Estimated by a model fitted to DFT

ML-estimated HSE06 predicts that Li substituting for Ti paired with substitutional Li on the Ti site at nearest-neighbour distance in anatase TiO2 has a binding energy (positive if they attract) (Li_Ti(0) + Li_Ti(0) → Li_Ti–Li_Ti(0)) of 1.22 eV. ML-HSE06 predicts that substitutional Sb on the Al site adjacent to Ge occupying one Al site in α-Al2O3 (remark: shallow levels aren't counted) has a CBM-referenced depth of ε(+1/-1) of 2.66 eV. ML-HSE06 predicts that Y replacing a Zr atom beside a Mn_Zr substitution in monoclinic ZrO2 (P21/c) has a binding energy of the complex formed via Mn_Zr(+1) + Y_Zr(-1) → Mn_Zr–Y_Zr(0) of 0.38 eV. ML-predicted r2SCAN predicts that the -3 state of the B_Y–V_Y complex in YOF (rhombohedral) has a diffusion barrier of 2.43 eV. ML-HSE06 predicts that Ni at an interstitial site paired with Ca occupying one In site at nearest-neighbour distance in bixbyite In2O3 has a neutral complex dissociation energy of 2.61 eV. ML-HSE06 gives Ga on the Si sublattice and an interstitial H atom side by side in α-quartz SiO2 a complex binding energy for total charge -2 of -0.81 eV. surrogate HSE06 gives a complex of a K_i interstitial and a nitrogen interstitial in 4H-SiC (remark: shallow levels aren't counted) a +2/+1 charge-state transition energy above the VBM of 0.47 eV. ML-HSE06 gives Mn on the In sublattice and the O-on-P substitution side by side in zinc-blende InP (F-43m) a fixed-charge binding energy (q = +1) of 0.51 eV. ML-predicted HSE06 predicts that the nearest-neighbour configuration of the Mo-on-La substitution and C occupying one O site in hexagonal La2O3 (P-3m1) (remark: shallow levels aren't counted) has a transition level above valence band (-3/-4) of 5.29 eV. ML-predicted r2SCAN predicts that As interstitial with charge -1 in ZnO (P63mc) (wurtzite) has a migration barrier of 0.94 eV. estimated HSE06 predicts that Ta substituting for Sc and a single C atom replacing Sc on neighbouring sites in C-type Sc2O3 (remark: shallow levels aren't counted) has a depth of the +1/-1 level below the CBM of 1.42 eV. ML-estimated r2SCAN gives diffusing Sb interstitials in the -1 charge state in ZrSiO4 (zircon-type) a hopping barrier for long-range diffusion of 0.49 eV. surrogate HSE06 gives Fe on Ga's site next to interstitial O in wurtzite GaN (P63mc) a binding energy at E_F = mid-gap of 0.21 eV. ML-predicted HSE06 predicts that a nearest-neighbor pair of an O_i interstitial and Nb at a Si site in β-Si3N4 has an energy released by the reaction Nb_Si(-1) + O_i(-2) → Nb_Si–O_i(-3) of 0.11 eV. estimated HSE06 gives the Hf_Si-W_Si complex in HfSiO4 (I41/amd) (remark: shallow levels aren't counted) a transition level above valence band (0/-1) of 5.93 eV. estimated HSE06 gives B on Si's site next to P on Si's site in zinc-blende SiGe (an ordered alloy) a binding energy of the pair in charge state 0 of 0.28 eV. ML-predicted HSE06 gives the Mn_Hf-V_O complex in HfZrO4 (Pc) (an ordered alloy) (remark: shallow levels aren't counted) a transition level above valence band (0/-1) of 4.12 eV. ML-predicted HSE06 predicts that a vacancy on the Al site beside Sb on the Al site in 2H-AlN has a binding energy (positive if they attract) (Sb_Al(+2) + v_Al(0) → Sb_Al–v_Al(+2)) of 0.7 eV. estimated r2SCAN predicts that Ir-site Nb with an adjacent Ir vacancy in Ir (Fm-3m) (fcc) has a migration barrier of 2.44 eV. ML-estimated r2SCAN gives the S interstitial, q = 0 in HfO2 (monoclinic) a kinetic barrier to long-range diffusion of 1.75 eV. ML-r2SCAN predicts that barium migration by the vacancy mechanism in Mo (Im-3m) (bcc, on Mo's site, paired with a vacancy of Mo) has an activation energy for migration of 1.95 eV. surrogate HSE06 predicts that a nearest-neighbor pair of N substituting for Te and substitutional Li on the Cd sublattice in zinc-blende CdTe has a neutral-state association energy of -0.16 eV. estimated HSE06 predicts that the first-neighbour pair formed by the Y vacancy and W occupying one Y site in bixbyite Y2O3 (remark: shallow levels aren't counted) has a position of the -1/-2 level above the VBM of 3.85 eV. surrogate HSE06 predicts that the nearest-neighbour configuration of an interstitial Cl atom and Li substituting for B in bulk hexagonal BN (remark: shallow levels aren't counted) has a position of the 0/-1 level above the VBM of 1.72 eV.